| formula | symmetry | case | method | remark | result |
|---|---|---|---|---|---|
| Ag2InGaS2Se2 | C2 | temperature: 300 | ML-r2SCAN | - | mean lattice thermal conductivity with one isotope of each element at 300 K by the Boltzmann equation in r2SCAN 0.48 W/(m K) |
| tantalum-boron glass (63 at.% Ta and 37 at.% B) | - | - | ML-r2SCAN | a learned potential made the glass; the modulus is about 15% above a fully relaxed glass's | Young's modulus 254 GPa |
| indium antimonide–amorphous hafnium oxide interface | - | - | ML-r²SCAN with hybrid band edges | a learned potential made the glass; this method failed a lab check | electron barrier 3.24 eV |
| In4As3 | R-3m | - | ML-r2SCAN | - | phonon-limited resistivity at 300 K 35.7 μΩ cm |
| Te₂₂.₃Zn₆.₄Zr₆.₇O₆₄.₅ glass | - | - | ML-r²SCAN+rVV10 | a learned potential made the glass | density 5.39 g/cm³ |
| Hf₃Zr₃Al₆Co₁₁Pt | Pmmm, #47 | - | ML-r2SCAN | - | formation energy -0.53 eV per atom |
| C₁₄H₁₆AgCl₈O₁₀ | P1̄, #2 | - | ML-r²SCAN+rVV10 | - | hole mass 10.3 m_e |
| amorphous Si60Fe27Mg13 oxynitride with 50% N | - | - | ML-r²SCAN+rVV10 | a learned potential made the glass | Young's modulus 144 GPa |